NaTaO3/Ba0.5Sr0.5Sn0.25Ti0.75O3 on KTaO3(001)
functional: an ML model of a dielectric-dependent hybrid + spin-orbit coupling
remark: this method failed a lab check
electron barrier from NaTaO3 into Ba0.5Sr0.5Sn0.25Ti0.75O3: -0.30 eV

PbTixGe1−xO3 (x = 0.25)/BiGaO3 interface on a (001) NaTaO3 substrate
functional: an ML model of a dielectric-dependent hybrid + spin-orbit coupling
remark: this method failed a lab check
electron barrier from PbTi0.25Ge0.75O3 into BiGaO3: 0.59 eV

β-(InxGa1−x)2O3 (x = 0.25)/β-(AlxGa1−x)2O3 (x = 0.125) interface on a (−201) β-Al0.75Ga1.25O3 substrate
functional: an ML model of a dielectric-dependent hybrid + spin-orbit coupling
remark: this method failed a lab check
electron barrier from β-In0.5Ga1.5O3 into β-Al0.25Ga1.75O3: 0.44 eV

BiScO3/SrxPb1−xSnO3 (x = 0.5) interface on a (001) SrTiO3 substrate
functional: an ML model of a dielectric-dependent hybrid + spin-orbit coupling
remark: this method failed a lab check
electron barrier from BiScO3 into Sr0.5Pb0.5SnO3: -0.49 eV

CaSnO3/Ca0.5Pb0.5Sn0.25Ti0.75O3 interface on a (001) LaAlO3 substrate
functional: an ML model of a dielectric-dependent hybrid + spin-orbit coupling
remark: this method failed a lab check
electron barrier from CaSnO3 into Ca0.5Pb0.5Sn0.25Ti0.75O3: -0.83 eV

KTa0.25Nb0.75O3/LaSc0.75In0.25O3 on SrTiO3(001)
functional: an ML model of a dielectric-dependent hybrid + spin-orbit coupling
remark: this method failed a lab check
electron barrier from KTa0.25Nb0.75O3 into LaSc0.75In0.25O3: 3.56 eV

Ca0.5Pb0.5HfO3/Ba0.5Pb0.5HfO3 on La0.5Bi0.5In0.5Y0.5O3(001)
functional: an ML model of a dielectric-dependent hybrid + spin-orbit coupling
remark: this method failed a lab check
electron barrier from Ca0.5Pb0.5HfO3 into Ba0.5Pb0.5HfO3: -0.60 eV

β-Ga2O3/β-(AlxGa1−x)2O3 (x = 0.625) interface on a (001) β-Al0.25In0.25Ga1.5O3 substrate
functional: an ML model of a dielectric-dependent hybrid + spin-orbit coupling
remark: this method failed a lab check
electron barrier from β-Ga2O3 into β-Al1.25Ga0.75O3: 1.06 eV

β-Al1.5In0.5O3/β-Al0.5In0.25Ga1.25O3 on β-Al1.5In0.25Ga0.25O3(010)
functional: an ML model of a dielectric-dependent hybrid + spin-orbit coupling
remark: this method failed a lab check
electron barrier from β-Al1.5In0.5O3 into β-Al0.5In0.25Ga1.25O3: -0.57 eV

K0.5Na0.5Ta0.5Nb0.5O3/BaSnO3 interface on a (001) LaScO3 substrate
functional: an ML model of a dielectric-dependent hybrid + spin-orbit coupling
remark: this method failed a lab check
electron barrier from K0.5Na0.5Ta0.5Nb0.5O3 into BaSnO3: -0.31 eV

β-(AlxGa1−x)2O3 (x = 0.25)/β-(AlxGa1−x)2O3 (x = 0.625) interface on a (010) β-AlIn0.25Ga0.75O3 substrate
functional: an ML model of a dielectric-dependent hybrid + spin-orbit coupling
remark: this method failed a lab check
electron barrier from β-Al0.5Ga1.5O3 into β-Al1.25Ga0.75O3: 0.83 eV

KNbO3/KTaxNb1−xO3 (x = 0.75) interface on a (001) Sr0.5Pb0.5Zr0.25Sn0.75O3 substrate
functional: an ML model of a dielectric-dependent hybrid + spin-orbit coupling
remark: this method failed a lab check
electron barrier from KNbO3 into KTa0.75Nb0.25O3: 0.37 eV